Estimated by a model fitted to DFT

formula & functional & remark & ideal work of separation [J m⁻²] \\
\hline
R-3m RbLuSe2(10-14) on R-3c CaCO3(10-11) & estimated r2SCAN+rVV10 & - & 0.6 \\
film of YCo₅ (0001) (P6/mmm) on PbSe (111) (Fm3̄m) & estimated r2SCAN+rVV10 & this method failed a lab check: work of separation & 1.7 \\